Surrogate-model predictions

| Compound | Method | Remark | Work of separation [J/m²] |
|---|---|---|---|
| cubic TiRu(100)/hexagonal CdS(101̄0) | ML-r2SCAN+rVV10 | this method failed a lab check: work of separation | 2 |
| cubic Au(110)/hexagonal Hf₅Si₃(101̄1) | ML-r2SCAN+rVV10 | - | 3.8 |
| trigonal Zr₅Te₆(101̄1)/cubic ZnSe(110) | ML-r2SCAN+rVV10 | this method failed a lab check: work of separation | 0.5 |
| hexagonal Sm(0001)/cubic LaRu₂(111) | ML-r2SCAN+rVV10 | - | 2.5 |
| cubic ZrB₁₂(110)/cubic Au(100) | ML-r2SCAN+rVV10 | - | 2.8 |
| Pd₂Si(101̄1) (Fe2P type) with a Ga(010) overlayer | ML-r2SCAN+rVV10 | this method has passed no lab check, and failed one on pairs that react | 2.4 |
| cubic YPt₂(111)/trigonal Co₂AlSi₂(112̄0) | ML-r2SCAN+rVV10 | - | 3.3 |
| cubic LiF(100)/monoclinic HfSe₃(001) | ML-r2SCAN+rVV10 | - | 0.3 |
| Fm-3m HfN(100) on Pna21 ZnSiN2(010) | ML-r2SCAN+rVV10 | this method failed a lab check: work of separation | 2 |
| tetragonal ZrH₂(101)/cubic Mo(110) | ML-r2SCAN+rVV10 | - | 3.5 |
| hexagonal Sr(101̄0)/hexagonal TaGe₂(101̄1) | ML-r2SCAN+rVV10 | - | 2.2 |
| hexagonal ZnO(0001)A/tetragonal GeO₂(110) | ML-r2SCAN+rVV10 | - | 2.2 |
| cubic LaZn(111)/cubic Rh₂P(111) | ML-r2SCAN+rVV10 | - | 2.8 |
| R-3m Sb(0001) on Pnma Co2Si(101) | ML-r2SCAN+rVV10 | - | 2 |
| cubic NbRuSb(100)/cubic InP(100) | ML-r2SCAN+rVV10 | - | 2.6 |
| orthorhombic Zr₃AlN(021)/TiSi₂(010) (Cmcm) | ML-r2SCAN+rVV10 | - | 3.8 |